# Machine-learning estimates for known or invented materials (not first-principles results)

ML-r2SCAN gives CuW7 in P4/mmm an interband part of Im ε(ω) at a photon energy of 0.75 eV of 50.
ML-r2SCAN gives MnGaCuAg in #216 an interband part of Im ε(ω) at a photon energy of 0.75 eV of 18.
ML-r2SCAN gives Nb4RhIr in #97 an interband part of Im ε(ω) at a photon energy of 0.75 eV of 80.
ML-r2SCAN predicts that Ca3Ge2 in #127 has an interband part of Im ε(ω) at a photon energy of 0.75 eV of 10.